Surrogate-model predictions

Compound  Method  Remark  Work of separation [J m-2]
monoclinic Ta2Te3(20-1) on top of rhombohedral PdCoO2(01-12)  surrogate r2SCAN+rVV10  -  0.65
Fm-3m BaF2(110) on P63mc InN(11-20)  surrogate r2SCAN+rVV10  -  0.76
Pm-3m Fe4N(110) on R-3m CaCN2(01-12)  surrogate r2SCAN+rVV10  this method failed a lab check: work of separation  1.49
Pm-3m LuMg(111) on F-43m AlSb(100)  surrogate r2SCAN+rVV10  this method failed a lab check: work of separation  2.65